# Learned estimates of DFT results for possibly hypothetical materials (not calculations)

orthorhombic BaHgSe2 (Pmc21), Eu dopant on a Hg site (Eu_Hg)
functional: ML-r2SCAN+rVV10 with HSE06 band edges
remark: further charges may be stable
transition level above valence band (+1/0): 0.62 eV

GaSb/a-Lu0.6Ta0.4O1.9 interface
functional: ML-r2SCAN with hybrid band edges
remark: a learned potential made the glass; this method failed a lab check
electron barrier: 2.07 eV

orthorhombic BaCu3InS4 (Ama2), temperature: 300
functional: ML-r2SCAN
mean lattice thermal conductivity with one isotope of each element at 300 K by the Boltzmann equation in r2SCAN: 1.02 W/(m K)

tetragonal MoO(AsO4) (P4/n)
functional: ML-r2SCAN+U+rVV10 and HSE06
electronic permittivity: 4.06

HfMnPH (P4/nmm), (001) surface
functional: ML-r2SCAN
work function: 4.02 eV

hexagonal ScInO3 (P63/mmc)
functional: ML-r2SCANh
formation energy: -2.84 eV per atom

SrF2(111) (Fm-3m) on Ag3PSe4(010) (Pmn21)
functional: ML-r2SCAN+rVV10 with HSE06 band edges
valence offset (film less substrate): -4.00 eV

orthorhombic Zn(NH3)CO3 (Pna21), (110) slab
functional: ML-r2SCAN
ionization energy: 6.28 eV

monoclinic PtHfS4 (P2/m), (100) slab
functional: ML-r2SCAN+rVV10
surface energy: 0.19 J/m²

cubic Sc11In4Co3Pt5 (Fm-3m)
functional: ML-r2SCAN
formation energy: -0.81 eV per atom

Cu3Au(111) in contact with C-terminated MoC(0001) (tungsten carbide structure)
functional: ML-r2SCAN+rVV10
remark: this method failed a lab check
work of separation: 3.82 J/m²

trigonal Hf11ZrNi12 (P-3)
functional: ML-r2SCAN
formation energy: -0.42 eV per atom